Estimated by a model fitted to DFT

At the surrogate HSE06 level, a S_N substitution next to Sb on the Ga site in wurtzite GaN (remark: shallow levels aren't counted) shows a thermodynamic charge transition level (+2/+1) from the valence band of 2.87 eV.
At the estimated HSE06 level, Si on Zn's site next to interstitial F in sphalerite (ZnS) (remark: shallow levels aren't counted) shows a transition level above valence band (+1/-1) of 2.81 eV.
At the surrogate HSE06 level, the As_O-S_O complex in tetragonal SnO (remark: shallow levels aren't counted) shows a +2/+1 thermodynamic level (from VBM) of 0.14 eV.
According to ML-predicted HSE06, interstitial Cu next to interstitial vanadium (V, which isn't a vacancy) in zinc-blende AlAs [F-43m] (remark: shallow levels aren't counted) has an ε(+2/+3) − E_v of 0.29 eV.
According to estimated HSE06, the 1NN complex of the Ni_i defect with Be substituting for Ga in zinc-blende GaAs (remark: shallow levels aren't counted) has a transition level above valence band (0/-1) of 0.55 eV.
According to estimated HSE06, F on the O sublattice as a nearest neighbour of a single Cr interstitial in rutile SnO2 [P42/mnm] (remark: shallow levels aren't counted) has a ε(+2/+1) referenced to the valence band edge of 2.15 eV.
At the ML-HSE06 level, one F atom in place of a host C atom as a nearest neighbour of the Mg-on-Si substitution in 4H-SiC [P63mc] (remark: shallow levels aren't counted) shows a ε(0/-1) − E_V of 1.88 eV.
According to surrogate HSE06, Sc on Al's site next to Ta on Al's site in w-AlN (remark: shallow levels aren't counted) has a E(+2/+1) − E_VBM of 3.38 eV.
At the ML-estimated HSE06 level, Ca at a Zn site next to the Te vacancy in ZnTe [F-43m] (remark: shallow levels aren't counted) shows a ε(+2/0) above the valence band maximum of 0.98 eV.
At the ML-estimated HSE06 level, the C_Zr-Se_O pair in HfZrO4 [Pc] (an ordered alloy) (remark: shallow levels aren't counted) shows a transition level above valence band (-4/-6) of 5.47 eV.
At the estimated HSE06 level, the Fe_B substitutional defect in the first coordination shell of N occupying one B site in h-BN (remark: shallow levels aren't counted) shows a +2/+1 level, VBM-referenced of 0.04 eV.
At the ML-predicted HSE06 level, the first-neighbour pair formed by a single Se atom replacing O and a single H interstitial in α-Al2O3 (remark: shallow levels aren't counted) shows a +2/+1 thermodynamic level (from VBM) of 1.28 eV.
At the ML-predicted HSE06 level, C on F's site next to interstitial Ni in CaF2 [Fm-3m] (remark: shallow levels aren't counted) shows a position of the +2/+1 level above the VBM of 3.84 eV.
At the estimated HSE06 level, N at a site normally held by O next to Cl occupying one O site in anatase TiO2 [I41/amd] (remark: shallow levels aren't counted) shows a E(+6/0) − E_VBM of 2.06 eV.
According to ML-predicted HSE06, Si substituting for O next to a Li atom at an interstitial site in InGaZnO4 [P2/m] (an ordered alloy) (remark: shallow levels aren't counted) has a ε(+3/+1) above the valence band maximum of 1.56 eV.
According to ML-predicted HSE06, As on the O site paired with a missing O atom in cubic Y2O3 [Ia-3] (remark: shallow levels aren't counted) has a transition level above valence band (0/-1) of 4.56 eV.